Machine-learning estimates, not calculations

compound; method; remark; work per unit area to separate the interface into two free surfaces [J/m2]
Pm-3m HfRu(110) on Fd-3m MgAl2O4(110); ML-predicted r²SCAN+rVV10; this method failed a lab check: work of separation; 2
cubic ErMg(111) covered by cubic LuPd(110); ML-predicted r²SCAN+rVV10; -; 2.3